# Surrogate-model predictions (not simulated directly)

We ran ML-r²SCAN with HSE06 band edges on nitrogen incorporated on the oxygen sublattice (N<sub>O</sub>) in MgO<sub>6</sub>Sr<sub>2</sub>W in I4/m, No. 87 (remark: further charges may be stable) and found that its (0/-1) level relative to the valence band maximum is 1.68 eV. We ran ML-DD-RSH-CAM on N on Te's site in Pb3Te2O9 in P63/mmc (remark: further charges may be stable) and found that its (0/-1) level relative to the valence band maximum is 1.90 eV. When aluminum incorporated on the titanium sublattice (Al<sub>Ti</sub>) in S<sub>2</sub>Ti in R-3m, No. 166 is calculated with ML-r²SCAN+rVV10 with HSE06 band edges (remark: further charges may be stable), the (0/-1) level relative to the valence band maximum is 0.00 eV. When Ba vacancy in BaCuYS3 in Cmcm is calculated with ML-r²SCAN with HSE06 band edges (remark: further charges may be stable), the (0/-1) level relative to the valence band maximum is 0.09 eV. When P vacancy in Li3GaP2 in P21/c is calculated with ML-r²SCAN with HSE06 band edges (remark: further charges may be stable), the (0/-1) level relative to the valence band maximum is 1.35 eV. We ran ML-HSE06 on lithium incorporated on the magnesium sublattice (Li<sub>Mg</sub>) in Cd<sub>4</sub>MgTe<sub>5</sub> in R3m, No. 160 (remark: further charges may be stable) and found that its (0/-1) level relative to the valence band maximum is 0.08 eV. When iron incorporated on the aluminum sublattice (Fe<sub>Al</sub>) in Al<sub>4</sub>Se<sub>7</sub>Sn in Pc, No. 7 is calculated with ML-r²SCAN+rVV10 with HSE06 band edges (remark: further charges may be stable), the (0/-1) level relative to the valence band maximum is 1.36 eV. We ran ML-r²SCAN with HSE06 band edges on vanadium incorporated on the lithium sublattice in Li<sub>3</sub>O<sub>4</sub>Ta in C2/c, No. 15 (remark: further charges may be stable) and found that its (0/-1) level relative to the valence band maximum is 5.11 eV. When a sulfur vacancy (V<sub>S</sub>) in BaBeMnS<sub>6</sub>Sc<sub>2</sub> in P-1, No. 2 is calculated with ML-r²SCAN+rVV10 with HSE06 band edges (remark: further charges may be stable), the (0/-1) level relative to the valence band maximum is 2.35 eV. We ran ML-r²SCAN with HSE06 band edges on W on H's site in C8H9BrN2O4 in P-1 (remark: further charges may be stable) and found that its (0/-1) level relative to the valence band maximum is 2.89 eV. We ran ML-DD-RSH-CAM on titanium incorporated on the sulfur sublattice (Ti<sub>S</sub>) in AsFS in P2<sub>1</sub>/m, No. 11 (remark: further charges may be stable) and found that its (0/-1) level relative to the valence band maximum is 3.13 eV. When nitrogen incorporated on the oxygen sublattice (N<sub>O</sub>) in Mg<sub>3</sub>O<sub>2</sub>S in Cmcm, No. 63 is calculated with ML-r²SCAN+rVV10 with HSE06 band edges (remark: further charges may be stable), the (0/-1) level relative to the valence band maximum is 1.41 eV. We ran ML-DD-RSH-CAM on lithium incorporated on the zinc sublattice (Li<sub>Zn</sub>) in In<sub>2</sub>P<sub>4</sub>SnZn in I-42m, No. 121 (remark: further charges may be stable) and found that its (0/-1) level relative to the valence band maximum is 0.00 eV. When antisite fluorine on the oxygen sublattice (F<sub>O</sub>) in FLuO<sub>3</sub>Te in P2<sub>1</sub>/m, No. 11 is calculated with ML-HSE06 (remark: further charges may be stable), the (0/-1) level relative to the valence band maximum is 3.17 eV. We ran ML-r²SCAN with HSE06 band edges on C on O's site in BaMoO4 in I41/a (remark: further charges may be stable) and found that its (0/-1) level relative to the valence band maximum is 3.97 eV. We ran ML-HSE06 on Al on Li's site in Li4Lu2O5 in Cmmm (remark: further charges may be stable) and found that its (0/-1) level relative to the valence band maximum is 5.17 eV.